Surrogate-model predictions

Calculations on interstitial Pd, q = +1 in bulk 2H-WS2 with ML-predicted r2SCAN yield an activation energy for migration of 0.8 eV.